Properties predicted by machine learning for real and hypothetical materials (not simulated directly):

compound, symmetry, case, method, work function Φ [eV]
hexagonal HgTiSe2, "P6_3/mmc, hexagonal", (10-13) face, ML-r2SCAN+rVV10, 5.01
BaOsO3, Pm-3m, (310) surface, ML-DFT (r2SCAN), 3.59